Task: estimate the ML-r2SCAN+SOC result for trigonal BiAlP2O8 [P-3m1].
Answer: valence-band spin splitting 0.00 meV

Task: estimate the ML-r2SCAN result for ZnPd9Sb2 [P4/mmm].
Answer: interconnect figure of merit ρλ 37.9 ×10⁻¹⁶ Ω m²

Q: What does ML-r2SCAN+rVV10 give for tetragonal Ba4Sr6Br5Cl5F10 [P4mm]?
A: The ab-plane effective electron mass is 0.57 m_0.

Q: What does ML-r2SCAN give for tetragonal SrAuGaGe2 [I-4m2]?
A: The imaginary part of the interband dielectric function at 3 eV is 17.0.